Crystal, Symmetry, Case, Functional, Remark, Result
CaBa2As2, P-3m1, -, ML-r2SCAN+rVV10, -, mh* 0.51 mₑ
"junction between CdS0.25Se0.5625Te0.1875 and Zn0.0625Cd0.9375S0.9375Se0.0625, pseudomorphic on InP(001)", -, -, ML-HSE06 + SOC, this method failed a lab check, VBM of CdS0.25Se0.5625Te0.1875 relative to Zn0.0625Cd0.9375S0.9375Se0.0625 0.80 eV
Li2SnGeSb2, P21/c, interstitial H, ML-HSE06, further charges may be stable, E(+1/0) - E_VBM 0.27 eV
Au3In/GaN (10-10) metal-semiconductor junction, -, -, ML-r2SCAN, -, interface energy 1.06 J/m^2
Ba2GaGe, Ibca, -, ML-r2SCAN, -, shear modulus G 17.6 GPa
In2Ba2Si4O13, C2/c, -, ML-r2SCAN and HSE06, -, ε(0) 9.1
monolayer GaSe contacted by CoSi2 (110), -, -, ML-r2SCAN+rVV10 with HSE06 band edges, this method failed a lab check, Schottky barrier Φn 0.96 eV
"amorphous germanium-silicon-antimony-tellurium (12 at.% Ge, 23 at.% Si, 8 at.% Sb and 57 at.% Te)", -, -, ML-r2SCAN+rVV10, a learned potential made the glass, density 4.79 g cm⁻³